# Output of a DFT surrogate for real and hypothetical materials

Within ML-r2SCAN+rVV10, Au5CsGa8 (Cmmm) is found to have a modulus of rigidity (G) of 18.5 GPa.
Within ML-r2SCAN with HSE06's shift, a-Ti-Al-O (cation ratio Ti:Al = 86:14) (remark: a learned potential made the glass; this method failed a lab check) is found to have an estimated Tauc gap of 4.03 eV.